Machine-learning estimates, not calculations

## film of Nb<sub>5</sub>Te<sub>4</sub>(110) [I4/m] on cobalt(110) [Fm-3m]
ML-estimated r2SCAN+rVV10 results
interface separation energy: 1.97 J m⁻²

## cobalt aluminide (110)/molybdenum mononitride (10−11)
ML-estimated r2SCAN+rVV10 results
remark: this method has passed no lab check, and failed one on pairs that react
work of interfacial separation per unit area: 3.8 J m⁻²